Properties predicted by machine learning for possibly hypothetical materials (not calculations):

Within an ML model of a dielectric-dependent hybrid + spin-orbit coupling, the junction between BiLuO3 and lead hafnate, pseudomorphic on Ca0.5Pb0.5HfO3(001) (remark: this method failed a lab check) is found to have an electron barrier from BiLuO3 into PbHfO3 of -0.39 eV.